Crystal	Space group	Method	Remark	Result
amorphous Ta74P19N7 oxide	-	ML-DFT-r2SCAN	a learned potential made the glass	static relative permittivity 15.1
a-Si0.44Li0.38Zr0.18O1.43	-	ML-DFT-r2SCAN	a learned potential made the glass	static relative permittivity 8.3
Ba3Zn9Te8Se4	Pnnm	ML-DFT-HSE06	-	high-frequency dielectric constant ε_∞ 7.05
R32 Ga7Te10(01-12) on P42/mnm MnO2(100)	-	ML-r²SCAN+rVV10 with HSE06 band edges	-	valence band offset (Ga7Te10 relative to MnO2) 1.26 eV
(11-21) BaMg2Mn3Zn21Cu12 surface	P-6	an ML model of the study of adsorption in HSE06+D4 (starting from r²SCAN's structures)	-	H adsorption energy (HSE06+D4) -0.42 eV
NiP3 on top of Ge(111)	-	ML-r²SCAN with HSE06 band edges	this method failed a lab check	φ_Bn 0.46 eV
Ge0.1875Si0.8125/GaP0.1875As0.8125 heterostructure on a (110) GaAs substrate	-	ML-HSE06 + SOC	this method failed a lab check	valence band offset (Si0.8125Ge0.1875 relative to GaAs0.8125P0.1875) 0.11 eV
a-Sr0.55Si0.24Hf0.18Ta0.03O1.465	-	ML-r²SCAN with HSE06's shift	a learned potential made the glass; this method failed a lab check	predicted optical gap E_opt from Tauc extrapolation 5.44 eV